ML-r2SCAN gives the (001) surface of Mg2Ge2SbP3 in C2 an ionization energy of 4.8 eV.

ML-r2SCAN+U+rVV10 predicts that the (100) face of SnB2O4 in Ama2 has an ionization energy of 6.1 eV.

ML-r2SCAN+rVV10 predicts that the (001) surface of KLiCu6S4 in C2/m has an ionization energy of 2.6 eV.

ML-r2SCAN predicts that the (010) face of TmYO2(O2) in Cm (remark: 4f levels left out) has an ionization energy of 4.5 eV.

ML-r2SCAN+rVV10 predicts that the (102) surface of In2SiTe in I-42d has an ionization energy of 5.0 eV.

ML-r2SCAN predicts that the (10-12) face of CsYO2 in P63/mmc has an ionization energy of 3.1 eV.

ML-r2SCAN predicts that the (100) face of Li4(SiH4)(OH2)3 in I213 has an ionization energy of 5.3 eV.

ML-r2SCAN gives the (001) face of K3LiSn4 in Pnma an ionization energy of 2.7 eV.

ML-r2SCAN gives the (112) face of LiSr2ScSb2F2 in P-4m2 an ionization energy of 3.6 eV.

ML-r2SCAN+rVV10 gives the (001) face of ZnCoP2S6 in P2/m an ionization energy of 6.1 eV.

ML-r2SCAN+rVV10 predicts that the (31-2) face of Na5AgBr6 in C2/m has an ionization energy of 5.9 eV.

ML-r2SCAN predicts that the (101) surface of BaSrZr4Zn4O14 in I41/amd has an ionization energy of 5.4 eV.

ML-r2SCAN gives the (110) surface of CsTaO3 in Pm-3m an ionization energy of 5.8 eV.

ML-r2SCAN gives the (100) face of strontium gallate in Ama2 an ionization energy of 5.6 eV.

ML-r2SCAN predicts that the (010) face of neodymium stannate in P-1 (remark: 4f levels left out) has an ionization energy of 6.1 eV.

ML-r2SCAN predicts that the (301) face of BaAs2O6 in P42/mnm has an ionization energy of 6.6 eV.

ML-r2SCAN+U+rVV10 gives the (100) face of Cu6NbO8Cl in Fm-3m an ionization energy of 6.1 eV.

ML-r2SCAN+rVV10 predicts that the (120) face of MgCd2B6Sb6As2 in P2 has an ionization energy of 4.8 eV.

ML-r2SCAN gives the (11-20) surface of NiSc7Br12 in R-3 an ionization energy of 4.0 eV.

ML-r2SCAN gives the (001) face of Lu2Cr2O7 in P43212 an ionization energy of 4.7 eV.

ML-r2SCAN+rVV10 predicts that the (21-2) face of C11H12ClO4P in P-1 has an ionization energy of 6.0 eV.

ML-r2SCAN gives the (010) face of Mg40Zn7SnSb32 in Imm2 an ionization energy of 4.4 eV.

ML-r2SCAN+rVV10 predicts that the (0001) face of zinc telluride in R-3m has an ionization energy of 5.5 eV.

ML-r2SCAN gives the (01-11) surface of FrAsP2O8 in P-3 an ionization energy of 7.3 eV.